Properties predicted by machine learning for known or invented materials (not calculations):

With ML-r²SCAN with hybrid band edges, we obtain for the Ti0.7Sc0.3O1.85/4H-SiC interface (remark: a learned potential made the glass; this method failed a lab check) a conduction band offset ΔE_c (positive if lower in the semiconductor) of -0.32 eV.